# Predictions of a model fitted to DFT for known or invented materials (not first-principles results)

Calculations on monoclinic Ba₂CaIrO₆ in C2/m with ML-r2SCAN, with HSE06's ε∞ yield a static εr of 20.0.
With ML-r2SCAN+U and HSE06, we obtain for triclinic SrPt₂FeO₆ in P1 a static εr of 14.1.
With ML-r²SCAN, we obtain for triclinic Ga₃Re(NO₂)₄(NO₃)₁₆ in P1 a static εr of 5.26.
Calculations on monoclinic TeCu₂GeS₄ in Cm with ML-r2SCAN and r2SCAN+rVV10 yield a static εr of 13.2.
With ML-r2SCAN and r2SCAN+rVV10, we obtain for triclinic MgCdSeS in P1 a static εr of 7.8.
With ML-r²SCAN, we obtain for triclinic PbWON₂ in P1 a static εr of 53.4.
With ML-r2SCAN and r2SCAN+rVV10, we obtain for tetragonal CdAl₂Te₄ in I4̄ a static εr of 9.7.
Calculations on orthorhombic PSbTeSe₂ in Pcca with ML-r2SCAN+rVV10 yield a static εr of 45.0.